Estimated by a model fitted to DFT

Formula; Space group; Case; Functional; Complex binding energy (energy cost of separating the pair) for E_F at midgap [eV]
4H-silicon carbide; P6₃mc, no. 186; defect pair of a Pt substitutional on C and F at an interstitial site; surrogate HSE06; 1.44
anatase TiO2; I41/amd; Nb on Ti's site next to Sr on Ti's site; ML-estimated HSE06; 0.14